Predictions of a model fitted to DFT for possibly hypothetical materials (not simulated directly)

crystal & theory & remark & mass density (ρ) [g cm⁻³] \\
\hline
amorphous Zn67Zr17Si16 oxide & ML-r2SCAN+rVV10 & a learned potential made the glass & 4.95 \\
amorphous TiHfON (32.2 at.% Ti, 5.7 at.% Hf, 34.8 at.% O and 27.3 at.% N) & ML-r2SCAN+rVV10 & a learned potential made the glass & 5.17 \\
amorphous lanthanum hafnium titanium germanium oxide (La0.56Hf0.3Ti0.08Ge0.06O1.72) & ML-r2SCAN+rVV10 & a learned potential made the glass & 6.88 \\
amorphous Ga97Mg3 oxide & ML-r2SCAN+rVV10 & a learned potential made the glass & 5.19 \\
amorphous Se45In33W22 oxide & ML-r2SCAN+rVV10 & a learned potential made the glass & 5.35 \\
amorphous Se-Si-As-Ge (33 at.% Si, 24 at.% As and 7 at.% Ge, balance Se) & ML-r2SCAN+rVV10 & a learned potential made the glass & 3.74 \\
amorphous Se-Ba (22 at.% Ba, balance Se) & ML-r2SCAN+rVV10 & a learned potential made the glass & 4.80 \\
amorphous tungsten hafnium oxide (W0.51Hf0.49O2.51) & ML-r2SCAN+rVV10 & a learned potential made the glass & 6.86 \\
amorphous Zr-W-Ni-B (25 at.% W, 11 at.% Ni and 6 at.% B, balance Zr) & ML-r²SCAN & a learned potential made the glass & 9.29 \\
amorphous lanthanum zirconium barium gallium oxide (La0.41Zr0.36Ba0.14Ga0.09O1.61) & ML-r2SCAN+rVV10 & a learned potential made the glass & 5.69 \\
amorphous SiLaCaON (28.5 at.% Si, 9 at.% La, 3.3 at.% Ca, 30.2 at.% O and 29 at.% N) & ML-r2SCAN+rVV10 & a learned potential made the glass & 3.83 \\
amorphous SiAlON (34.5 at.% Si, 4.7 at.% Al, 30.4 at.% O and 30.4 at.% N) & ML-r2SCAN+rVV10 & a learned potential made the glass & 2.79 \\
amorphous TeBaON (28.2 at.% Te, 16.6 at.% Ba, 19.9 at.% O and 35.4 at.% N) & ML-r2SCAN+rVV10 & a learned potential made the glass & 4.91 \\
amorphous Nb-In-S (38 at.% In and 20 at.% S, balance Nb) & ML-r2SCAN+rVV10 & a learned potential made the glass & 7.14 \\
amorphous Co-B-Fe (25 at.% B and 21 at.% Fe, balance Co) & ML-r²SCAN & a learned potential made the glass & 7.95 \\
amorphous Mo-B-Al (37 at.% B and 6 at.% Al, balance Mo) & ML-r²SCAN & a learned potential made the glass & 8.25 \\
amorphous Al72Zr16W12 & ML-r²SCAN & a learned potential made the glass & 5.56 \\
amorphous Co6SrB3 & ML-r²SCAN & a learned potential made the glass & 6.72 \\
amorphous Hf42Ti30Si25La3 oxide & ML-r2SCAN+rVV10 & a learned potential made the glass & 5.88 \\
amorphous HfAlON (28.8 at.% Hf, 10.7 at.% Al, 34.5 at.% O and 26 at.% N) & ML-r2SCAN+rVV10 & a learned potential made the glass & 8.60 \\
amorphous Sb-Ge-S (33 at.% Ge and 33 at.% S, balance Sb) & ML-r2SCAN+rVV10 & a learned potential made the glass & 4.66 \\
amorphous Si75Ni18Al7 oxynitride with 47% N & ML-r2SCAN+rVV10 & a learned potential made the glass & 3.05 \\
amorphous B-Hf (18 at.% Hf, balance B) & ML-r²SCAN & a learned potential made the glass & 8.16 \\
amorphous Zr-Cu (22 at.% Cu, balance Zr) & ML-r²SCAN & a learned potential made the glass & 6.85 \\